Estimates, from a fitted model

Columns: ML-estimated heat conductivity [W/m·K]; ML-estimated formation enthalpy [eV atom⁻¹]
HfTiBi$_{2}$SO$_{6}$, 1.24 -2.3
Na$_{6}$I$_{4}$O$_{9}$, 1.31 -1.2
PrErO3 (Pnma), 2.09 -3.8
Sc$_{0.97}$Yb$_{0.03}$BO$_{3}$, 19.1 -3.4
Ca$_{4}$GdAl$_{3}$O$_{10}$, 2.09 -3.5
ErZn$_{4}$B$_{3}$Te$_{0.02}$O$_{9.98}$, 3.21 -2.5
Dy$_{2}$SiSe$_{5}$, 1.06 -1.5
Ca$_{3}$AlIn$_{2}$Ga$_{2}$P$_{7}$, 2.55 -0.8